* bilayer LiI(H2S)2: ML-r2SCAN+rVV10 (remark: this method failed a lab check) work of separation 0.225 J m-2
* (011)-oriented MoIrSi surface [No. 62]: ML-RPBE RPBE adsorption energy of CO -1.82 eV